Approximate values: calculated results with some random noise added.

Applied to the crystalline MoTaN₂/amorphous HfSiO₄ interface, interfacial oxygen 4.5 nm⁻² (remark: a learned potential made the glass; doubtful), approximate r²SCAN with HSE06 band edges gives the Schottky barrier to the valence band as about 3.2 eV.
Density functional theory with approximate r²SCAN with HSE06 band edges puts the Schottky barrier to the valence band for the Au/amorphous SiO₂ interface (remark: a learned potential made the glass; doubtful) at 4.18 eV.
Checked the approximate r²SCAN with HSE06 band edges Schottky barrier to the valence band for a Ti₃Ga contact on SiGe (110) (remark: this method failed its lab check) and got 0.6 eV.
Turning to amorphous Sm0.6Ti0.4O1.7 on GaN (remark: a learned potential made the glass; 4f levels left out), the approximate r²SCAN with hybrid band edges valence band offset (VBO, hole barrier) amounts to about 0.79 eV.
